Learned estimates of DFT results for known or invented materials (not calculations).

tetragonal Ba2In3O2Sc5 in I4/mmm | ML-HSE06 | predicted band gap: 0.00 eV
triclinic C23H29O4P in P1 | ML-HSE06 | predicted band gap: 4.86 eV
monoclinic LaNbO6Ra2 in C2/m | ML-HSE06 | predicted band gap: 4.52 eV
cubic AsK3S3 in P2_13 | ML-HSE06 | predicted band gap: 3.66 eV